Estimates, from a fitted model

# ML-estimated band gap E_g [eV]; ML-estimated bulk modulus [GPa]; ML-estimated static permittivity; ML-estimated atomic volume Ω [Å³/atom]
SrHgSnSe4, 2.06 32.4 13.7 29.0
Mn0.58Zn0.42GeN2, 2.61 168 10.9 11.89
InNb(TeO3)2, 3.06 60 29.5 15.30
Fe1.5Ga0.5O3, 2.22 211 18.6 10.29
C2/m MnC2(SO)2, 3.40 25.6 7.1 16.61
EuScZnS3, 1.84 60 16.1 21.3
Tl2Se0.4S0.6, 0.69 18.4 30.5 29.9
P63mc Ga0.98B0.02N, 3.41 206 9.9 11.33
Ba2.7Hg0.3Gd2P4S16, 3.23 35.7 10.8 24.6
RbSm0.98Bi0.02GeSe4, 2.12 22.5 11.7 29.9
Ba3SeTe2, 3.14 35.1 10.8 39.9
MnTiSe3, 0.55 46.9 23.9 21.1
KNd0.15Y0.85W2O8, 4.36 107 12.0 13.30
LiInSe0.6S1.4, 3.19 39.5 8.1 23.3
Co0.14Al1.86O3, 5.10 234 9.7 9.03
Al0.27In0.73P, 2.03 75 11.6 23.9
Tl6Bi5IO19, 2.60 73 33.9 15.73
C2/c Yb0.7Eu0.3NbO4, 4.67 166 19.2 12.21
R-3m NiCl1.88F0.12, 3.50 27.9 5.1 19.93
CsGe0.92Cu0.08Br3, 2.23 13.4 13.8 35.8
TaZn3AgAs4O4, 1.43 75 18.0 16.97
CsHf1.29Mo0.71O6, 3.11 69 15.6 16.49
Y5Nb2O11.98S0.02, 3.64 143 20.1 13.22
Pnma CsPb0.1Sn0.9I3, 1.27 13.8 26.2 45.4
LaHSO5, 7.10 75 9.6 12.01
K4Na2S3, 2.99 24.1 8.0 28.0
YbV0.04Sb0.96O4, 4.06 162 14.9 12.27
Ca2OSe, 4.15 69 11.8 19.91
Sb3MoRh3WS16, 1.24 40.7 33.0 20.7
LaBe3P3, 0.45 88 21.4 15.98
InB3P2S10, 2.93 18.7 7.7 21.8
RbSc3Se5, 1.52 44.4 15.4 26.1